At the ML-r²SCAN level, amorphous Si84Ta13Sc3 oxynitride with 39% N (remark: a learned potential made the glass) shows a formation energy per atom of -2.10 eV atom⁻¹. At the ML-r2SCAN+rVV10 level, the V(110)–YAlO3(100) (orthorhombic perovskite structure) interface (remark: this method failed a lab check) shows a work of separation (WoS) of 2.29 J m⁻².